ML-DD-RSH-CAM predicts that a tellurium monovacancy in HgCu2SiTe3S (Cm, No. 8) (remark: further charges may be stable) has a charge-state transition level (0/1−) referenced to the VBM of 0.70 eV.
ML-r2SCAN+rVV10 predicts that TaCoTe5 (Cmcm) has a K_0 of 36.0 GPa.